Machine-learning estimates, not calculations

{"compound": "WB(112) deposited on Al(100)", "method": "ML-r2SCAN+rVV10", "work of separation [J/m2]": 3.1}
{"compound": "film of Ti(0001) on B-terminated MgB₂(101̄4)", "method": "ML-r2SCAN+rVV10", "remark": "this method has passed no lab check, and failed one on pairs that react", "work of separation [J/m2]": 3.6}
{"compound": "Pbam Ru5Si3(100) on Pm-3m SrTl(100)", "method": "ML-r2SCAN+rVV10", "work of separation [J/m2]": 2.7}
{"compound": "Pnnm CuSe2(001) on C2 Ni5Ge3(100)", "method": "ML-r2SCAN+rVV10", "work of separation [J/m2]": 2.2}
{"compound": "PbSb₂O₆(101̄1) deposited on rhombohedral InSe(0001)", "method": "ML-r2SCAN+rVV10", "work of separation [J/m2]": 0.3}
{"compound": "NbRu(101) deposited on AgBr(100)", "method": "ML-r2SCAN+rVV10", "remark": "this method failed a lab check: work of separation", "work of separation [J/m2]": 1.7}
{"compound": "Ag(001) on TaN-ended TaN(10−11) (tungsten carbide structure)", "method": "ML-r2SCAN+rVV10", "remark": "this method has passed no lab check, and failed one on pairs that react", "work of separation [J/m2]": 2}
{"compound": "TiRu(100) deposited on SrS(100)", "method": "ML-r2SCAN+rVV10", "remark": "this method failed a lab check: work of separation", "work of separation [J/m2]": 1.6}
{"compound": "rock-salt NbN(100) deposited on HoTl(110)", "method": "ML-r2SCAN+rVV10", "work of separation [J/m2]": 2}
{"compound": "film of CoAl(110) on KCl(110)", "method": "ML-r2SCAN+rVV10", "remark": "this method failed a lab check: a work of adhesion's change between two substrates", "work of separation [J/m2]": 0.4}
{"compound": "YSi(001) deposited on SnO₂(100)", "method": "ML-r2SCAN+rVV10", "remark": "this method failed a lab check: work of separation", "work of separation [J/m2]": 2}
{"compound": "Pa-3 PdAs2(100) on Fm-3m MgO(100)", "method": "ML-r2SCAN+rVV10", "remark": "this method failed a lab check: work of separation", "work of separation [J/m2]": 0.6}
{"compound": "V₃Sn(100) deposited on CaIn₂P₂(0001)", "method": "ML-r2SCAN+rVV10", "remark": "this method failed a lab check: work of separation", "work of separation [J/m2]": 2.5}